In$_x$Ga$_{1-x}$As (x = 0.5)–In$_x$Ga$_{1-x}$As (x = 0.3125) heterointerface on GaAs(001) / ML-HSE06 with spin–orbit coupling (remark: this method failed a lab check) / CBM of In$_{0.3125}$Ga$_{0.6875}$As relative to In$_{0.5}$Ga$_{0.5}$As 0.1 eV
InMo$_2$Na$_3$S$_6$Se (P$\bar{1}$) / ML-HSE06 / predicted VBM–CBM gap 1.5 eV
a-ZrO$_2$ with a HfW metal gate / ML-r2SCAN (remark: a learned potential made the glass) / work of separation W$_{sep}$ without relaxation 4.1 J m-2
Ac2Ta2WBr2O10 (C2/m) / ML-r2SCAN / conduction-band effective mass 1.5 m_e
PrFeSi2 (Cmcm) / ML-PBEsol / bulk resistivity at room temperature 72 μΩ·cm
VS$_2$/1L-SnSe contact / ML-r2SCAN+rVV10 / ideal work of separation (unrelaxed) 0.4 J m-2
Ge(OH)Br (P-1), (-113) surface / ML-r2SCAN+rVV10 / VBM depth below vacuum 6.2 eV
Al$_4$CuMoSc (I4$_1$/a) / ML-r2SCAN / Drude plasma energy ħΩ_p 3.0 eV